* rhombohedral La2CaGeO6 [R-3, No. 148]: ML-r²SCAN Pugh's ductility index (B/G) 2.28
* Tb2ScCu2Si3C2 [P3m1]: ML-r²SCAN Pugh's ductility index (B/G) 1.61
* Fe2PdGa [F-43m]: ML-r²SCAN Pugh's ductility index (B/G) 3.64
* C8H8Cu2N8 [P21/c]: ML-r2SCAN+rVV10 Pugh's ductility index (B/G) 2.50